This document contains no calculations or measurements, only machine-learned estimates of what each named method would give. Some random noise has been added.

For one H atom in an interstitial position added to a vacancy whose nearest neighbours include three Mg in diamond-cubic Ge, we find the ML-hybrid DFT (HSE06) capture energy (drop in energy on adding one neutral interstitial to the neutral cluster) to be about 2.48 eV.
The total binding energy that ML-hybrid DFT (HSE06) assigns to the PAlV cluster in elemental silicon-I (remark: all defects neutral) is 3.2 eV.
For the E_bind (neutral defects, positive if bound) of a defect pair of Bi at the O position and H in an interstitial position (Bi(O)–H(i)) in ordered Hf0.5Zr0.5O2 (Pc, chemically ordered alloy), ML-hybrid DFT (HSE06) yields about 2.6 eV.
The short answer is that the ML-r2SCAN+rVV10 relaxed separation work for W(110) in contact with TiN(001) across an interface containing B at a dose of 4.7e14 cm^-2 (remark: this method has passed no lab check, and failed one on pairs that react) is 3.0 J/m².
